Machine-learning estimates, not calculations

| Crystal | Space group | System | Method | Remark | Result |
|---|---|---|---|---|---|
| θ-Al2O3 | C2/m | complex of one Ga atom in place of a host O atom and Fe on the Al sublattice at nearest-neighbour separation | ML-HSE06 | shallow levels aren't counted | +3/+2 level, VBM-referenced 1.87 eV |
| diamond | - | V_C-N_i complex | ML-predicted HSE06 | shallow levels aren't counted | transition level above valence band (+1/0) 1.21 eV |